Surrogate-model predictions

## gallium nitride GaN, Cl_i–Y_Ga complex
surrogate HSE06 results
binding energy Eb for neutral defects (positive means attraction): 0.47 eV

## ZrSiO4 (I41/amd, No. 141), V_Zr–Ge_Si complex
surrogate HSE06 results
binding energy Eb for neutral defects (positive means attraction): 0.34 eV

## anatase TiO2, diffusion of Ti-site Zn via Ti vacancies, net charge -4
surrogate r2SCAN results
migration barrier: 2.29 eV

## Si, Fe_i–Cu_i complex
ML-HSE06 results
binding energy Eb for Cu_i[0] + Fe_i[0] → (Cu_i-Fe_i)[0] (positive means attraction): 0.42 eV